Within ML-r2SCAN, Ba2YSbO6 (P21/c) is found to have a static relative permittivity of 20.3.
Within ML-r²SCAN+U, with HSE06's ε∞, NpWO6 (P4) is found to have a static relative permittivity of 41.5.
Mn2BiO4 (Pbam) was studied in ML-r²SCAN and HSE06, where its static relative permittivity equals 29.8.
Within ML-r²SCAN+rVV10, RbLi3V4Cl24 (P1) is found to have a static relative permittivity of 8.7.